Values estimated by a neural network:

We ran ML-r²SCAN+D3 on amorphous Ge33As13Se54 (remark: a learned potential made the glass) and found that its estimated gap without tail states is 1.54 eV. We ran ML-DFT-r2SCAN on monoclinic Ni6B5 in No. 15 and found that its estimated bandgap is 0.00 eV. When the (101) triclinic C8H8O4Zn surface in No. 2 (from the bulk band edges) is calculated with ML-DFT-r2SCAN, the valence band maximum below the vacuum level is 6.48 eV. When glassy Fe73B15P12 is calculated with ML-DFT-r2SCAN (remark: a learned potential made the glass), the density (d) is 7.07 g/cc. When rhombohedral Sc7Ge8BiTe20 in No. 166 is calculated with ML-r²SCAN+rVV10, the modulus of rigidity (G) is 24.6 GPa. We ran ML-DFT-r2SCAN on the (010) orthorhombic VIr4 surface in No. 62 and found that its specific surface energy is 3.04 J m⁻². We ran ML-DFT-r2SCAN on orthorhombic MgPdBi2 in No. 64 (remark: without LO-TO splitting) and found that its highest optical phonon frequency at Γ is 217 cm⁻¹. When graphite/ZrS3 monolayer is calculated with ML-r²SCAN+rVV10 with HSE06 band edges (remark: this method failed a lab check), the Φ_Bn is 0.16 eV.